Estimated by a model fitted to DFT

ML-estimated hybrid DFT (HSE06) run on wurtzite GaN (space group P63mc), Ag on Ga's site next to N on Ga's site finished: binding energy (positive if they attract) (between neutral defects) = 2.7 eV
ML-estimated hybrid DFT (HSE06) run on beta-Ga2O3 (space group C2/m), Si on O's site next to interstitial N finished: binding energy (positive if they attract) (Si_O(0) + N_i(0) → Si_O–N_i(0)) = 1.59 eV
estimated hybrid DFT (HSE06) run on 4H-SiC, Ag–O complex (Ag_{C}–O_{C}) finished: binding energy (positive if they attract) (Ag_C(-1) + O_C(+1) → Ag_C–O_C(0)) = 2.75 eV
ML-estimated hybrid DFT (HSE06) run on rutile SnO2 (space group P42/mnm), Ca on Sn's site next to Si on Sn's site finished: binding energy (positive if they attract) (Ca_Sn(-2) + Si_Sn(0) → Ca_Sn–Si_Sn(-2)) = 0.41 eV
surrogate hybrid DFT (HSE06) run on Ge, N–F complex (N_{Ge}–F_{i}) finished: binding energy (positive if they attract) (N_Ge(+1) + F_i(-1) → N_Ge–F_i(0)) = 1.13 eV
ML-estimated hybrid DFT (HSE06) run on HfO2 (space group Pca21), Fe on Hf's site next to interstitial Li finished: binding energy (positive if they attract) (Fe_Hf(-2) + Li_i(+1) → Fe_Hf–Li_i(-1)) = 0.98 eV
surrogate hybrid DFT (HSE06) run on 2H-WSe2 (space group P63/mmc), La on W's site next to Zr on W's site finished: binding energy (positive if they attract) (between neutral defects) = 0.88 eV
ML-hybrid DFT (HSE06) run on theta-Al2O3, Sr–C complex (Sr_{Al}–C_{i}) finished: binding energy (positive if they attract) (Sr_Al(-1) + C_i(-2) → Sr_Al–C_i(-3)) = -0.46 eV
estimated hybrid DFT (HSE06) run on zircon-type ZrSiO4, N–Ni complex (N_{O}–Ni_{i}) finished: binding energy (positive if they attract) (N_O(+1) + Ni_i(+2) → N_O–Ni_i(+3)) = 0.32 eV
ML-estimated hybrid DFT (HSE06) run on Si2N2O (space group Cmc21), Mg–Fe complex (Mg_{Si}–Fe_{i}) finished: binding energy (positive if they attract) (Fermi level at the conduction band's bottom) = -0.22 eV
estimated hybrid DFT (HSE06) run on ZnO, N–Na complex (N_{O}–Na_{i}) finished: binding energy (positive if they attract) (N_O(+3) + Na_i(+1) → N_O–Na_i(+4)) = -1.15 eV
ML-hybrid DFT (HSE06) run on 2H-MoS2, As–O complex (As_{Mo}–O_{S}) finished: binding energy (positive if they attract) (between neutral defects) = 0.16 eV
ML-predicted hybrid DFT (HSE06) run on ceria (CeO2), Se–Mn complex (Se_{O}–Mn_{i}) finished: binding energy (positive if they attract) (Se_O(+2) + Mn_i(+3) → Se_O–Mn_i(+5)) = 0.04 eV
ML-estimated hybrid DFT (HSE06) run on ordered Hf0.5Zr0.5O2 (space group Pc), La–Sr complex (La_{Zr}–Sr_{Zr}), an ordered alloy finished: binding energy (positive if they attract) (Fermi level at the host's own trapped hole's level) = -0.16 eV
surrogate hybrid DFT (HSE06) run on alpha-quartz SiO2, Sn–Sn complex (Sn_{Si}–Sn_{Si}) finished: binding energy (positive if they attract) (Fermi level at mid-gap) = -0.15 eV
ML-predicted hybrid DFT (HSE06) run on zinc-blende GaAs (space group F-43m), In on Ga's site next to Sn on Ga's site finished: binding energy (positive if they attract) (In_Ga(0) + Sn_Ga(+1) → In_Ga–Sn_Ga(+1)) = -0.02 eV